Source of all values: a machine-learned model estimating the named method's output, not calculations or measurements. Some random noise has been added.

The ML-estimated r2SCAN functional places the relaxed film-substrate work of separation for the Co(0001)/CaF2(111) boundary decorated with 3.9 atoms of Si per square nanometre (remark: not checked against measurements) at 0.6 J/m².
The ML-estimated r²SCAN+rVV10 functional places the relaxed separation work for an interface holding P impurities at 1.1e15 cm⁻² between Zn(0001) and V-terminated V3Si(111) (remark: this method has passed no lab check, and failed one on pairs that react) at 0.98 J/m².
The ML-estimated r²SCAN+rVV10 value of the relaxed film-substrate work of separation for the Ir(111)-on-TiN(110) interface carrying 11.1 atoms of S per square nanometre (remark: this method has passed no lab check, and failed one on pairs that react) is 2.1 J/m².
The relaxed separation energy per unit area obtained with ML-estimated r²SCAN+rVV10 for Ru(0001) bonded to corundum-structured In2O3(0001) with a sheet density of 1.1e15 C atoms per cm² in between (remark: this method failed a lab check: a work of adhesion's change between two substrates) is 2.5 J/m².
For La2SiO5(-101) covered first with a sheet density of 8.3e14 C atoms per cm² and then with TiAl(101) (remark: this method failed a lab check: a work of adhesion's change between two substrates), we find the ML-estimated r²SCAN+rVV10 relaxed separation work (lower of the values for leaving the impurity on the film or on the substrate) to be 1.3 J/m².
For Ag(001) on Ta-terminated ε-TaN-structured TaN(0001) with F at 0.80 monolayer coverage where the two meet (remark: this method has passed no lab check, and failed one on pairs that react), we find the ML-estimated r²SCAN+rVV10 work of separation (relaxed, with the impurity staying on whichever surface gives the lower energy) to be 0.4 J/m².
The short answer is that the ML-estimated r²SCAN+rVV10 work of separation (relaxed, with the impurity staying on whichever surface gives the lower energy) for the Au(001)/Pd2Si(0001) interface with 8.3 atoms of O per square nanometre (remark: this method has passed no lab check, and failed one on pairs that react) is about 0.9 J/m².
With exchange and correlation described by ML-estimated r2SCAN, the work of separation for the Ir(111)/corundum-structured Al2O3(01-12) junction incorporating an amount of O equivalent to 1/4 ML (remark: not checked against measurements) is 0.65 J/m².
[ML-estimated r²SCAN+rVV10] The relaxed work of separation (cost per unit area of detaching the film, with the impurity on the more favourable face) for a film of TiN(001) on MgTiO3(10-14) with H at 1/4 monolayer coverage at the interface (remark: this method failed a lab check: a work of adhesion's change between two substrates) is 1.0 J/m².
For an overlayer of Fe(110) on Zr-terminated ZrB2(0001) with an amount of Mn equivalent to 0.56 ML at the buried interface (remark: not checked against measurements), the work of separation (relaxed separated slabs minus the joined interface, per unit area, with the impurity on its preferred side) at the ML-estimated r2SCAN level of theory is 4.8 J/m².
In this work, the relaxed separation work for the Pd(111)/ZnO(11-20) interface with 2.3 atoms/nm² of O (remark: not checked against measurements) at the ML-estimated r2SCAN level is about 0.91 J/m².
